Read every value below as a machine-learned estimate of what the stated method would give, not as a calculation or measurement. Some random noise has been added.

For a film of Pt(001) on monoclinic tungsten trioxide-type WO3(010) with 5.4e14 atoms/cm² of P at the interface (remark: not checked against measurements), we find the ML-estimated r2SCAN relaxed work of separation to be about 0.35 J/m².
In this work, the bulk-to-interface segregation energy for interstitial Nb at the Re/Si(110) interface (remark: an idealized interface) at the ML-estimated r2SCAN level is -2.26 eV.
In ML-estimated r2SCAN, the dopant segregation energy (positive if the dopant prefers the semiconductor interior to every interface site) associated with interstitial Pd located at the SiGe3(001)/amorphous Y0.9Hf0.1O1.55 boundary (remark: an idealized interface; a learned potential made the glass) is -0.8 eV.
The table lists the ML-estimated r2SCAN relaxed adhesion energy (work per area to split the interface, minimized over which surface keeps the impurity) for the CuPd(110)/delafossite-type PdCoO2(01-12) interface with H at an areal density of 9.7 nm^-2 (remark: not checked against measurements) as 1.20 J/m2.
The ML-estimated r2SCAN+rVV10 number for the relaxed separation energy per unit area of the Sn(100)/Mo-ended Mo2B(001) (CuAl2 structure) interface with an amount of C equivalent to 0.20 ML (remark: this method has passed no lab check, and failed one on pairs that react) is 2.73 J/m2.
We consider one W atom in an interstitial position adjacent to the B interstitial in Ge (Fd-3m), for which the ML-estimated HSE06 binding energy (neutral pair relative to its separate neutral parts, positive if bound) is 1.6 eV.
The value we adopt for the ML-estimated HSE06 interstitial trapping energy (energy before capture minus energy after, neutral charge states throughout) of a vacant site bordered by four As in substitutional positions in Si (Fd-3m) with the Al interstitial attached is 3.9 eV.
Our ML-estimated r2SCAN estimate of the segregation energy (energy change on moving the dopant from inside the semiconductor to its most stable interface site) for the Hf5Ga3/Si(001) interface with a single Ag interstitial (remark: an idealized interface) is about -3.0 eV.
For reference, the ML-estimated HSE06 neutral-state binding energy for a single Sb atom replacing O immediately neighbouring P at a site normally held by O in HfSiO4 is 1.1 eV.
Using ML-estimated HSE06, we find that the binding energy for P on the Ge sublattice as a nearest neighbour of Ba substituting for Ge in SiGe (remark: all defects neutral) is 1.2 eV.
The short answer is that the ML-estimated r2SCAN interface segregation energy (referenced to the dopant inside the semiconductor, negative if the best interface site attracts it) for a substitutional Mg atom placed at the GdSi2 (ThSi2 type)-on-Si(110) interface (remark: an idealized interface) is -2.9 eV.
For the defect binding energy (pair and separate parts all uncharged, positive means bound) of a pair of adjacent defects in Ge (Fd-3m) comprising Pt on a host lattice site and Ta at an interstitial site, ML-estimated HSE06 yields about 2.0 eV.
ML-estimated HSE06 puts the pair binding energy (neutral charge states, negative if unbound) for the Ru-on-Ge substitution as a nearest neighbour of Ni substituting for Ge in SiGe at 0.2 eV.
